Rough figures, taken from calculations and perturbed at random

## monoclinic HfO2, Sn on Hf's site next to a vacancy of Hf
approximate HSE06 results
remark: the host may rearrange around Sn_Hf–v_Hf(0); Sn_Hf–v_Hf can rearrange into a lower defect; the host may rearrange around v_Hf(0)
pair binding energy (Sn_Hf(0) + v_Hf(0) → Sn_Hf–v_Hf(0)): -0.9 eV